Output of a DFT surrogate for known or invented materials

Calculations on monoclinic BaEr4Si5O17 [P21/m, no. 11] with ML-r2SCAN shifted to the HSE06 gap yield a RI at 589 nm (along c) of 1.73.